Ba3Ga2Sb4 (C2/c); ML-r2SCANh; static dielectric constant: 19.1